Output of a DFT surrogate (not simulated directly).

With ML-r²SCAN, we obtain for Ca2Ag4MgGa3 [P-4m2] an atomic volume of 21.2 Å³/atom.
With ML-r²SCAN, we obtain for the Ca2La2ZnW2O12(10-11) surface [R-3] (from the bulk band edges) an electron affinity (EA) of 2.61 eV.
Calculations on the Cs3CoBr5(100) surface [I4/mcm] with ML-r²SCAN+U+rVV10 yield a directionally averaged tensile surface stress of 0.05 N/m.
With ML-r²SCAN, we obtain for Sr6Er2V3Pt10 [C2/m] an unscreened Drude plasma frequency ħω_p of 2.02 eV.
Calculations on Y2Au2In [P4/mbm] with ML-r²SCAN yield a minimum plasma frequency of 3.27 eV.
Calculations on MnPd8As2 [Cm] with ML-r²SCAN yield a R(650 nm) of 57.9 %.
With ML-r²SCAN, we obtain for ZrPt15Si4 [P4/mmm] a DOS(E_F) of 0.344 per eV per atom.
With ML-r²SCAN shifted to the HSE06 gap, we obtain for NaGa2BiF10 [P-1] a real part of the complex refractive index at 589 nm of 1.55.